Estimates for ideal, clean interfaces

Within ML-predicted r2SCAN+rVV10, RbNdO₂(101̄4)/La₂SiO₅(100) is found to have a work of separation of 1.17 J/m².
hexagonal Co(0001)/ZnSe₂(110) was studied in ML-predicted r2SCAN+rVV10 (remark: this method failed a lab check: work of separation), where its work of separation equals 2.11 J/m².
CoAl(110) bonded to X2 oxyorthosilicate-type Y₂SiO₅(001) was studied in ML-predicted r2SCAN+rVV10 (remark: this method failed a lab check: a work of adhesion's change between two substrates), where its work of separation equals 1.13 J/m².
Within ML-predicted r2SCAN+rVV10, P-6m2 MoC(10-10) on Fm-3m Li2Se(111) (remark: this method failed a lab check: work of separation) is found to have a work of separation of 0.64 J/m².
Within ML-predicted r2SCAN+rVV10, Fm-3m YH2(111) on Pm-3m YAg(111) is found to have a work of separation of 1.47 J/m².
V₃B₄(110)/IrSi(101) was studied in ML-predicted r2SCAN+rVV10, where its work of separation equals 3.62 J/m².
Within ML-predicted r2SCAN+rVV10, YSi(111)/CaO₂H₂(0001) (remark: this method failed a lab check: work of separation) is found to have a work of separation of 0.65 J/m².
Within ML-predicted r2SCAN+rVV10, Bi₃Se₄(0001)/ZnSnF₆(011̄2) (remark: this method failed a lab check: work of separation) is found to have a work of separation of 0.3 J/m².
Within ML-predicted r2SCAN+rVV10, Fm-3m LaSe(100) on Pm-3n V3Sb(100) is found to have a work of separation of 1.78 J/m².
Within ML-predicted r2SCAN+rVV10, rock-salt NbN(100)/DyH₂(111) is found to have a work of separation of 2.06 J/m².
Within ML-predicted r2SCAN+rVV10, Pnma MoGe2(100) on Fddd TiGe2(010) is found to have a work of separation of 2.38 J/m².
Pnma Ca2Sn(001) on P-3m1 CaMg2N2(0001) was studied in ML-predicted r2SCAN+rVV10, where its work of separation equals 0.91 J/m².
Within ML-predicted r2SCAN+rVV10, Pm-3m NbIr3(110) on Pnma CaZrO3(010) (remark: this method failed a lab check: work of separation) is found to have a work of separation of 2.38 J/m².
Within ML-predicted r2SCAN+rVV10, Au(001) bonded to rock salt-type ZrC(001) (remark: this method has passed no lab check, and failed one on pairs that react) is found to have a work of separation of 2.11 J/m².
Within ML-predicted r2SCAN+rVV10, Ti(0001) on Al-ended V2AlC(0001) (211 MAX structure) (remark: this method has passed no lab check, and failed one on pairs that react) is found to have a work of separation of 4.18 J/m².
Within ML-predicted r2SCAN+rVV10, YAg(110)/ThN(100) is found to have a work of separation of 1.68 J/m².